Estimated by a model fitted to DFT

With ML-estimated HSE06, we obtain for Cu on Hf's site next to In on Hf's site in monoclinic HfO2 (space group P21/c) (remark: shallow levels aren't counted) a transition level above valence band (0/-1) of 0.92 eV.